Task: estimate the ML-DFT (PBEsol) result for SrBe2O3 (Immm).
Answer: mass per unit volume 4.24 g/cc

Q: What does ML-r²SCAN+rVV10 give for Sr2Ir4Bi3Sb (P-4m2)?
A: The mass per unit volume is 11.9 g/cc.